Surrogate-model predictions

Formula, Functional, Remark, Work of separation [J/m²]
film of tetragonal Y2BiO2(001) on L12 NbIr3(111), surrogate r²SCAN+rVV10, -, 3.1
film of rhombohedral Zr3O(10-11) on L12 ScRh3(110), surrogate r²SCAN+rVV10, -, 4.82
Fd-3m Bi2Ru2O7(111) on Pm-3n Nb3Te(111), surrogate r²SCAN+rVV10, -, 4.34
P63/mmc Sr(10-11) on Pnma Ni3B(010), surrogate r²SCAN+rVV10, -, 2.69
film of fcc Rh(100) on orthorhombic Cs2P3(001), surrogate r²SCAN+rVV10, this method failed a lab check: work of separation, 0.61
film of monoclinic MoO2(100) on palmierite-type Ba3V2O8(0001), surrogate r²SCAN+rVV10, this method failed a lab check: work of separation, 0.55
film of cubic Pd3Sn(100) on fcc Pd(100), surrogate r²SCAN+rVV10, -, 4.09
film of SiO2(001) [P41212] on zircon-type GdVO4(110), surrogate r²SCAN+rVV10, -, 2.05